Q: What does ML-r2SCAN+U give for F8Na2PbU in Pmmm?
A: The distance to the next conduction band of its spin is 0.06 eV.

Q: What does ML-r2SCAN+U+rVV10 give for CrGe6H18I7 in C2/m?
A: The distance to the next conduction band of its spin is 0.13 eV.

Q: What does ML-r2SCAN+U give for LaBiCr2O6 in P2?
A: The distance to the next conduction band of its spin is 0.20 eV.

Task: estimate the ML-r2SCAN result for AgCuNa2Ni2O4Rb2 in I4/mmm.
Answer: distance to the next conduction band of its spin 0.09 eV